Learned estimates of DFT results for real and hypothetical materials (not simulated directly).

- a-SiCaOxNy (Si:Ca = 64:36, O:N = 64:36): ML-r²SCAN with HSE06's shift (remark: a learned potential made the glass; this method failed a lab check) estimated band gap energy by the Tauc method 5.24 eV
- a-Ti0.76Bi0.15Hf0.09O1.925: ML-r²SCAN with HSE06's shift (remark: a learned potential made the glass; this method failed a lab check) estimated band gap energy by the Tauc method 3.84 eV
- amorphous Ti52Ge38P10 oxide: ML-r²SCAN with HSE06's shift (remark: a learned potential made the glass; this method failed a lab check) estimated band gap energy by the Tauc method 4.38 eV
- amorphous La71Al23Hf6 oxide: ML-r²SCAN with HSE06's shift (remark: a learned potential made the glass; this method failed a lab check) estimated band gap energy by the Tauc method 5.25 eV
- a-B0.91Ge0.05La0.04O1.525: ML-r²SCAN with HSE06's shift (remark: a learned potential made the glass; this method failed a lab check) estimated band gap energy by the Tauc method 6.92 eV
- amorphous Ga35Zn30Nb21As14 oxide: ML-r²SCAN with HSE06's shift (remark: a learned potential made the glass; this method failed a lab check) estimated band gap energy by the Tauc method 4.18 eV
- amorphous As43Sb38Mg19 oxide: ML-r²SCAN with HSE06's shift (remark: a learned potential made the glass; this method failed a lab check) estimated band gap energy by the Tauc method 3.54 eV
- amorphous Si61Al35Mg4 oxide: ML-r²SCAN with HSE06's shift (remark: a learned potential made the glass; this method failed a lab check) estimated band gap energy by the Tauc method 6.46 eV
- a-Ge0.56Ta0.44O2.22: ML-r²SCAN with HSE06's shift (remark: a learned potential made the glass; this method failed a lab check) estimated band gap energy by the Tauc method 5.00 eV
- a-Si0.56B0.24Al0.2O1.78: ML-r²SCAN with HSE06's shift (remark: a learned potential made the glass; this method failed a lab check) estimated band gap energy by the Tauc method 7.25 eV
- a-AlZrOxNy (Al:Zr = 90:10, O:N = 70:30): ML-r²SCAN with HSE06's shift (remark: a learned potential made the glass; this method failed a lab check) estimated band gap energy by the Tauc method 4.30 eV
- a-Al0.51Y0.49O1.5: ML-r²SCAN with HSE06's shift (remark: a learned potential made the glass; this method failed a lab check) estimated band gap energy by the Tauc method 5.66 eV
- a-B0.53Ti0.3Si0.11Al0.06O1.705: ML-r²SCAN with HSE06's shift (remark: a learned potential made the glass; this method failed a lab check) estimated band gap energy by the Tauc method 4.53 eV
- a-AlScOxNy (Al:Sc = 80:20, O:N = 81:19): ML-r²SCAN with HSE06's shift (remark: a learned potential made the glass; this method failed a lab check) estimated band gap energy by the Tauc method 4.85 eV
- a-Ti0.63In0.37O1.815: ML-r²SCAN with HSE06's shift (remark: a learned potential made the glass; this method failed a lab check) estimated band gap energy by the Tauc method 3.97 eV
- amorphous Hf78Pb22 oxide: ML-r²SCAN with HSE06's shift (remark: a learned potential made the glass; this method failed a lab check) estimated band gap energy by the Tauc method 3.98 eV
- a-Sb0.03Te0.48Se0.49: ML-r²SCAN with HSE06's shift (remark: a learned potential made the glass; this method failed a lab check) estimated band gap energy by the Tauc method 0.71 eV
- a-Hf0.54Al0.37La0.09O1.77: ML-r²SCAN with HSE06's shift (remark: a learned potential made the glass; this method failed a lab check) estimated band gap energy by the Tauc method 5.72 eV
- amorphous Hf61Ge21Nb11Si7 oxide: ML-r²SCAN with HSE06's shift (remark: a learned potential made the glass; this method failed a lab check) estimated band gap energy by the Tauc method 4.64 eV
- amorphous Ge14Sb16Te37S33: ML-r²SCAN with HSE06's shift (remark: a learned potential made the glass; this method failed a lab check) estimated band gap energy by the Tauc method 0.97 eV
- a-Si0.42Ta0.26Hf0.22Ti0.1O2.13: ML-r²SCAN with HSE06's shift (remark: a learned potential made the glass; this method failed a lab check) estimated band gap energy by the Tauc method 4.68 eV
- a-Al0.64Y0.27P0.09O1.59: ML-r²SCAN with HSE06's shift (remark: a learned potential made the glass; this method failed a lab check) estimated band gap energy by the Tauc method 6.04 eV
- a-HfScOxNy (Hf:Sc = 89:11, O:N = 89:11): ML-r²SCAN with HSE06's shift (remark: a learned potential made the glass; this method failed a lab check) estimated band gap energy by the Tauc method 4.28 eV
- a-Al0.68Si0.27Zr0.05O1.66: ML-r²SCAN with HSE06's shift (remark: a learned potential made the glass; this method failed a lab check) estimated band gap energy by the Tauc method 5.81 eV